These notes report only estimates from a machine-learned model of what the named methods would give, not calculations or measurements. Some random noise has been added.

ML-predicted HSE | the (Zr_La + Coᵢ) complex in hexagonal La₂O₃ (#164) | binding energy of the complex for neutral pair from neutral constituents (positive if bound) | 1.1 eV
The pair binding energy for neutral pair from neutral constituents (positive if bound) obtained with ML-predicted HSE for Se substituting for N adjacent to Sr substituting for B in c-boron nitride is 2.4 eV.
For a system consisting of a pair made of a vacancy on the oxygen sublattice and phosphorus replacing titanium (V_O–P_Ti) in rutile TiO2, the ML-predicted HSE binding energy (positive if they attract) (between neutral defects) is about 1.0 eV.
For Ag on Zn's site next to interstitial vanadium in ZnTe (F-43m), the binding energy (positive if bound) for neutral pair from neutral constituents expected from ML-predicted HSE is about 2.5 eV.
